Estimates for ideal, clean interfaces

Pnma Co2Si(001) on Pm-3n Mo3Ge(100) was studied in ML-estimated r2SCAN+rVV10, where its work of separation (WoS) equals 4.61 J/m^2.

Within ML-estimated r2SCAN+rVV10, an orthorhombic ZrPtGe (100)/tetragonal Sr₄P₂O (001) stack (remark: this method failed a lab check: work of separation) is found to have a work of separation (WoS) of 1.84 J/m^2.

Fd-3m Bi2Ir2O7(111) on R-3m RbNdO2(0001) was studied in ML-estimated r2SCAN+rVV10 (remark: this method failed a lab check: work of separation), where its work of separation (WoS) equals 0.96 J/m^2.

Within ML-estimated r2SCAN+rVV10, a trigonal La₂O₃ (0001)/tetragonal TeO₂ (110) stack is found to have a work of separation (WoS) of 0.93 J/m^2.

a cubic Ir (110)/cubic PbS (111) stack was studied in ML-estimated r2SCAN+rVV10 (remark: this method failed a lab check: work of separation), where its work of separation (WoS) equals 1.56 J/m^2.

Within ML-estimated r2SCAN+rVV10, a cubic TiW (111) [bcc (111)]/cubic YB₁₂ (100) stack is found to have a work of separation (WoS) of 4.59 J/m^2.

a cubic Fe (110)/cubic V₃Sn (111) stack was studied in ML-estimated r2SCAN+rVV10, where its work of separation (WoS) equals 4.67 J/m^2.

a cubic TaIr₃ (110)/cubic LaPt₂ (111) stack was studied in ML-estimated r2SCAN+rVV10, where its work of separation (WoS) equals 4.22 J/m^2.

Within ML-estimated r2SCAN+rVV10, a tetragonal ZrSiS (001)/tetragonal PbClF (001) stack (remark: this method failed a lab check: work of separation) is found to have a work of separation (WoS) of 0.25 J/m^2.

a fcc Ag (100)/orthorhombic Ag₂SO₄ (001) stack was studied in ML-estimated r2SCAN+rVV10 (remark: this method failed a lab check: work of separation), where its work of separation (WoS) equals 1.2 J/m^2.

Within ML-estimated r2SCAN+rVV10, P63/mmc Zn(0001) on P213 CoSi(111) is found to have a work of separation (WoS) of 2.72 J/m^2.

a tetragonal CuAu (101)/anti-PbCl2-type Cs₂S (001) stack was studied in ML-estimated r2SCAN+rVV10 (remark: this method failed a lab check: work of separation), where its work of separation (WoS) equals 0.7 J/m^2.

Within ML-estimated r2SCAN+rVV10, a hexagonal PbI₂ (0001) [4H polytype]/cubic Li₂S (111) stack is found to have a work of separation (WoS) of 0.2 J/m^2.

Within ML-estimated r2SCAN+rVV10, a tetragonal Ti₅Te₄ (110)/cubic SnTe (100) stack (remark: this method failed a lab check: work of separation) is found to have a work of separation (WoS) of 0.43 J/m^2.

Within ML-estimated r2SCAN+rVV10, a fcc Pt (110)/B20 PdGa (100) stack is found to have a work of separation (WoS) of 3.74 J/m^2.

a tetragonal BaSrTi₂O₆ (100) [perovskite (110)]/perovskite NdRhO₃ (100) stack was studied in ML-estimated r2SCAN+rVV10, where its work of separation (WoS) equals 2.97 J/m^2.